Estimated by a model fitted to DFT

1. SiGe, ordered as zinc blende (the real alloy is random), Co_i interstitial beside a vacant Ge site: surrogate HSE06 binding energy when E_F lies at the conduction band's bottom 2.11 eV
2. c-Si, Se_Si-H_i pair: ML-predicted HSE06 binding energy for Se_Si(+1) + H_i(-1) → Se_Si–H_i(0) 1.42 eV
3. 3C-SiC, vacancy of Si next to interstitial Na: ML-HSE06 binding energy (positive if they attract) (v_Si(-1) + Na_i(+1) + e⁻ → v_Si–Na_i(-1)) 2.28 eV
4. rhombohedral LaAlO3, Ta on the Al site next to an extra, interstitial O atom: ML-estimated HSE06 binding energy of the pair in charge state 0 1.44 eV
5. cubic In2O3, Mn on In's site next to Y on In's site: estimated HSE06 neutral complex dissociation energy 0.09 eV
6. wurtzite AlN, Zn_Al-Be_i pair: ML-HSE06 binding energy associated with Zn_Al(-1) + Be_i(+2) → Zn_Al–Be_i(+1) 1.76 eV
7. zinc-blende GaAs, Cr_i-Ni_i complex: ML-predicted HSE06 neutral complex dissociation energy 0.39 eV
8. baddeleyite (ZrO2), complex of an Ag_Zr substitution and Si substituting for Zr: estimated HSE06 binding energy of the -2 complex 0.98 eV
9. α-quartz SiO2 [P3221], one K atom in an interstitial position directly beside a vacancy on the Si sublattice: estimated HSE06 neutral-state association energy 6.55 eV
10. bixbyite Y2O3, substitutional Li on the Y site with N on the O sublattice as its nearest neighbour: ML-predicted HSE06 energy gain upon Li_Y(-2) + N_O(-1) → Li_Y–N_O(-3) -0.71 eV
11. alpha-GaN, F on N's site next to S on N's site: ML-HSE06 pair binding energy at total charge +1 0.69 eV
12. In0.5Ga0.5As, with In and Ga in alternate (001) planes (the real alloy is mostly random), nearest-neighbour pair of the As vacancy and an extra Ni atom between lattice sites: surrogate HSE06 stabilization energy of the pair in v_As(+1) + Ni_i(0) → v_As–Ni_i(+1) 0.64 eV
13. rutile TiO2 [P42/mnm], complex of a F_O substitution and an extra, interstitial N atom: ML-predicted HSE06 binding energy in the neutral charge state 1.23 eV
14. InGaZnO4 [P2/m], Te-on-O substitution immediately neighbouring F occupying one O site, an ordered alloy: ML-HSE06 binding energy (positive if they attract) (F_O(+1) + Te_O(0) → F_O–Te_O(+1)) 0.3 eV
15. bulk hexagonal BN, substitutional N on the B site and a single F atom replacing N side by side: ML-HSE06 binding energy of the complex formed via F_N(+2) + N_B(0) → F_N–N_B(+2) 2.03 eV
16. C [Fd-3m], substitutional Ge on the C sublattice paired with a vacancy on the C site: ML-predicted HSE06 pair binding energy for a Fermi level at the conduction band's bottom 8.46 eV
17. diamond-cubic Ge, nearest-neighbour pair of N occupying one Ge site and the Ag_Ge substitutional defect: surrogate HSE06 association energy for Ag_Ge(-1) + N_Ge(-1) → Ag_Ge–N_Ge(-2) 1.3 eV
18. β-Si3N4, Fe on Si's site next to Hf on Si's site: ML-estimated HSE06 binding energy in the neutral charge state 0.32 eV
19. rock-salt MgO, Co interstitial paired with a Li_i interstitial: ML-predicted HSE06 fixed-charge binding energy (q = +1) 0.18 eV
20. beta-Ga2O3 [C2/m], strontium at a gallium site paired with an extra, interstitial hydrogen atom: ML-predicted HSE06 pair binding energy for a Fermi level at the conduction band's bottom 0.74 eV
21. molybdenite (MoS2) [P63/mmc], Si substituting for Mo directly beside Si on the Mo sublattice: ML-estimated HSE06 binding energy for Si_Mo(-1) + Si_Mo(0) → Si_Mo–Si_Mo(-1) 0.5 eV
22. monoclinic HfO2 [P21/c], Cu replacing a Hf atom paired with a N interstitial: surrogate HSE06 charge-conserving binding energy for Cu_Hf(0) + N_i(+3) → Cu_Hf–N_i(+3) 2.04 eV
23. zinc-blende InP, nearest-neighbor pair of F at a P site and Cd substituting for In: estimated HSE06 binding energy (positive if they attract) (between neutral defects) 1.77 eV
24. rutile GeO2, nearest-neighbour pair of the As_O substitutional defect and Ti on the Ge sublattice: ML-HSE06 binding energy associated with As_O(+5) + Ti_Ge(0) → As_O–Ti_Ge(+5) 0.47 eV